ML estimates:

Crystal, Symmetry, Theory, Result
Al1 Fe1 Ga2 V1, "P4̄2m, tetragonal", ML-r2SCAN, compression modulus 110 GPa
K2 S4 Zn3(010), "Ibam, orthorhombic", ML-r2SCAN+rVV10, valence band maximum below the vacuum level 5.1 eV